VAl4ZrSr2Se12 (C2/m) by ML-HSE06, on the structure from r²SCAN => HSE06 electronic dielectric constant 6.24